Rough figures, taken from calculations and perturbed at random.

For a pair made of an aluminum-on-hafnium substitution and a tantalum-on-hafnium substitution (AlHf–TaHf) in HfO2 (hafnium oxide) (#29) (remark: some electrons of Al_Hf–Ta_Hf(-5) may be the host's own; Al_Hf–Ta_Hf(-5) may not be converged; some electrons of Al_Hf–Ta_Hf(-6) may be the host's own; Al_Hf–Ta_Hf(-6) may not be converged), the approximate HSE06 trap depth Ec − Et (5-/6-) is about 0.5 eV.
Using approximate HSE06, we find that the trap depth Ec − Et (-/2-) for an iron-on-aluminum substitution (FeAl) in α-alumina is 0.35 eV.
Property: trap depth Ec − Et (2-/4-); system: a pair made of a silicon-on-hafnium substitution and a tantalum-on-hafnium substitution (SiHf–TaHf) in ferroelectric orthorhombic hafnium oxide (remark: some electrons of Si_Hf–Ta_Hf(-4) may be the host's own; the host may rearrange around Si_Hf–Ta_Hf(-4)); approximate HSE06 value: 0.2 eV.
Approximate HSE06 puts the trap depth Ec − Et (2-/3-) for Se on S's site next to a vacancy of Mo in 2H-MoS2 (P63/mmc) (remark: Se_S–v_Mo(-3) may not be converged) at about 0.03 eV.
Entry for C on O's site next to Nb on Hf's site in monoclinic HfO2 (P21/c) (remark: C_O–Nb_Hf(+5) may not be converged): approximate HSE06 trap depth Ec − Et (5+/4+) = 3.95 eV.
